Machine-learning estimates, not calculations

ML-r²SCAN+rVV10 run on TaN (11-20) (P-6m2)/Rb2Te (111) interface (remark: this method failed a lab check: work of separation) finished: work of separation = 1.12 J/m²
ML-r²SCAN+rVV10 run on BaPd (010)/Ta (100) interface finished: work of separation = 2.01 J/m²
ML-r²SCAN+rVV10 run on CoSi2 (110)/Sb2Te3 (0001) interface (remark: this method failed a lab check: work of separation) finished: work of separation = 0.94 J/m²
ML-r²SCAN+rVV10 run on K (110) on a tetragonal zirconia-structured ZrO2 (001) substrate (remark: this method failed a lab check: a work of adhesion's change between two substrates) finished: work of separation = 0.74 J/m²